{"formula": "Zr2SnO6", "sg": "C2/m", "xc": "ML-r2SCAN meta-GGA", "directionally averaged lattice thermal conductivity κl at 300 K for a monoisotopic composition (Peierls–Boltzmann equation, r2SCAN) [W m-1 K-1]": 13}
{"formula": "Na2La3Ta9O28", "sg": "Pbcn", "case": "temperature: 300", "xc": "ML-r2SCAN meta-GGA", "directionally averaged lattice thermal conductivity κl at 300 K for a monoisotopic composition (Peierls–Boltzmann equation, r2SCAN) [W m-1 K-1]": 2.1}
{"formula": "BaSrY2N2O2", "sg": "Cmc21", "case": "at 300 K", "xc": "ML-r2SCAN meta-GGA", "monoisotopic lattice thermal conductivity [W m-1 K-1]": 5}
{"formula": "AuAsO2", "sg": "P63/mmc", "case": "at a temperature of 300 K", "xc": "ML-r2SCAN meta-GGA", "monoisotopic lattice thermal conductivity [W m-1 K-1]": 15}
{"formula": "CdZnTeS", "sg": "R3m", "xc": "ML-r2SCAN+rVV10", "directionally averaged lattice thermal conductivity κl at 300 K for a monoisotopic composition (Peierls–Boltzmann equation, r2SCAN) [W m-1 K-1]": 8}
{"formula": "CsSi3P2", "sg": "Amm2", "case": "temperature: 300", "xc": "ML-r2SCAN+rVV10", "directionally averaged lattice thermal conductivity κl at 300 K for a monoisotopic composition (Peierls–Boltzmann equation, r2SCAN) [W m-1 K-1]": 4}
{"formula": "SrZn2Sb2", "sg": "Pnma", "xc": "ML-r2SCAN+rVV10", "directionally averaged lattice thermal conductivity κl at 300 K for a monoisotopic composition (Peierls–Boltzmann equation, r2SCAN) [W m-1 K-1]": 1.1}
{"formula": "Sc3GaS6", "sg": "Cmc21", "xc": "ML-r2SCAN meta-GGA", "directionally averaged lattice thermal conductivity κl at 300 K for a monoisotopic composition (Peierls–Boltzmann equation, r2SCAN) [W m-1 K-1]": 2.9}
{"formula": "Ni2RuB2O7", "sg": "P-421m", "case": "at a temperature of 300 K", "xc": "ML-r2SCAN meta-GGA", "monoisotopic lattice thermal conductivity [W m-1 K-1]": 14}
{"formula": "CaTiO3 (calcium titanate)", "sg": "C2", "case": "at a temperature of 300 K", "xc": "ML-r2SCAN+U", "monoisotopic lattice thermal conductivity [W m-1 K-1]": 4}
{"formula": "AlGa2AgTe5", "sg": "R3c", "case": "at a temperature of 300 K", "xc": "ML-r2SCAN+rVV10", "monoisotopic lattice thermal conductivity [W m-1 K-1]": 1.2}
{"formula": "Ba2TeSe4", "sg": "P21/m", "case": "at a temperature of 300 K", "xc": "ML-r2SCAN meta-GGA", "monoisotopic lattice thermal conductivity [W m-1 K-1]": 0.7}